Throughout this document, values are a machine-learned model's estimates of what the named functional would produce, not calculations or measurements. Some random noise has been added.

The table lists the ML-hybrid DFT (HSE06) binding energy (positive if they attract) (between neutral defects) for Se at the Ge position complexed with a Zr interstitial (Se(Ge)–Zr(i)) in zinc-blende Si0.5Ge0.5 (#216, modeled as an ordered alloy) as 1.4 eV.
For Cr on Ge's site next to interstitial Ta in zinc-blende SiGe (F-43m, an ordered alloy), the pairing energy for neutral pair from neutral constituents (> 0 is attractive) expected from ML-hybrid DFT (HSE06) is 2.86 eV.
With exchange and correlation described by ML-hybrid DFT (HSE06), the incremental interstitial binding energy for one Al atom in an interstitial position attached to the C2V cluster in diamond cubic silicon (No. 227) (remark: all defects neutral) is 6.2 eV.
ML-DFT (r2SCAN) relaxed separation work for gold (111)/titanium disilicide (010) (C49 structure) with S at a dose of 1.4e15 cm^-2 between film and substrate (remark: not checked against measurements): 0.14 J m⁻².
According to ML-hybrid DFT (HSE06), the pairing energy (isolated neutral defects minus neutral pair, positive if bound) for a pair of adjacent defects in single-layer molybdenum diselenide comprising the S_Se substitutional defect and Te substituting for Se equals 0.6 eV.
ML-DFT (r2SCAN) predicts the work of separation (relaxed, with the impurity staying on whichever surface gives the lower energy) for a film of niobium (110) on hafnium oxide (101) (tetragonal zirconia structure) with 8.9 atoms of O per square nanometre at the interface (remark: not checked against measurements) to be 1.1 J m⁻².
With exchange and correlation described by ML-DFT (r2SCAN), the segregation energy (minimum dopant energy over interface sites minus its energy within the semiconductor) for the Al-on-Si substitution at the interface between Pt3Ga (relaxed from COD 1523390) and silicon (001) (remark: an idealized interface) is -1.7 eV.
ML-hybrid DFT (HSE06) puts the pairing energy for neutral defects (positive means attraction) for the (Ti_{B} + Pd_{i}) complex in BN (No. 216) at 2.07 eV.
System: substitutional Se on the Si site at the plane of contact between titanium (hcp) and SiGe (001) (remark: an idealized interface); functional: ML-DFT (r2SCAN); segregation energy (minimum dopant energy over interface sites minus its energy within the semiconductor): about -3.3 eV.
When tungsten (110) in contact with platinum silicide (111) (MnP type) across an interface containing H impurities at 1.1e15 cm⁻² (remark: not checked against measurements) is treated with ML-DFT (r2SCAN), the work of adhesion (energy per area to part the interface into relaxed surfaces, leaving the impurity where the energy is lower) is 1.7 J m⁻².
Going by ML-DFT (r2SCAN), the work of separation (relaxed separated slabs minus the joined interface, per unit area, with the impurity on its preferred side) for strontium (111) in contact with Al-terminated vanadium aluminum carbide (0001) (211 MAX type) across an interface containing 5.2e14 atoms/cm² of C (remark: not checked against measurements) should be 1.4 J m⁻².
Estimated overall cluster binding energy (all species neutral, positive when more stable than the fully separated parts) for a monovacancy with one Zn and one N substituted in its first shell in diamond-cubic Ge (Fd-3m) (ML-hybrid DFT (HSE06)): 2.7 eV.
